Neural-network predictions for possibly hypothetical materials (not simulated directly):

## Cd3CaNa4Cl12 (Im-3m, no. 229)
ML-r²SCAN results
average electron effective mass: 0.43 mₑ

## AlMgCa3 (Cmcm, no. 63), neutral missing Al atom (VAl), Al-rich limit
ML-r²SCAN results
defect formation energy: 1.13 eV

## SnTe3(0001) surface (R-3m, no. 166)
ML-RPBE results
adsorption energy of atomic hydrogen at the GGA-RPBE level: 0.39 eV

## Nb(110)/rock salt-structured NbC(001)
ML-r2SCAN+rVV10 results
remark: this method failed a lab check
work of separation (WoS): 3.73 J m⁻²

## melt-quenched amorphous As10S9Se12Si69
ML-r²SCAN results
remark: a learned potential made the glass
low-frequency dielectric constant: 11.6

## VZn2Tl3F9 (P-3m1, no. 164)
ML-r2SCAN+U results
remark: without LO-TO splitting
highest Γ-point phonon frequency: 468 cm-1

## RhUAs (Pnma, no. 62)
ML-r²SCAN results
formation enthalpy: -0.95 eV/atom

## melt-quenched amorphous B10H33Ni43Si14 (ρ = 2.329 g/cm³)
ML-r²SCAN results
remark: a learned potential made the glass
low-frequency dielectric constant: 15.0

## Ti2Pd9Ge (P4/mmm)
ML-r²SCAN results
Drude plasma energy ħΩ_p: 2.14 eV

## YC2/CdZnTe2(001) contact
ML-r²SCAN results
interface energy E_int: -0.53 J m⁻²

## SrTi2Ir2 (I4/mmm)
ML-r²SCAN results
estimated VBM–CBM gap: 0.00 eV

## Cu4NiZr (F-43m, no. 216)
ML-r²SCAN results
Drude plasma energy ħΩ_p: 2.84 eV